1. Sr-terminated SrHfO3(101) covered by Bi(0001): ML-r²SCAN+rVV10 (remark: this method failed a lab check) interfacial cleavage energy 0.4 J m⁻²
2. TiB(210) covered by Fe(110): ML-r²SCAN+rVV10 (remark: this method failed a lab check) interfacial cleavage energy 4.4 J m⁻²
3. ThO2(111) covered by Au(111): ML-r²SCAN+rVV10 (remark: this method failed a lab check) interfacial cleavage energy 0.8 J m⁻²
4. Hf-terminated SrHfO3(101) covered by Ca(111): ML-r²SCAN+rVV10 (remark: this method failed a lab check) interfacial cleavage energy 1.4 J m⁻²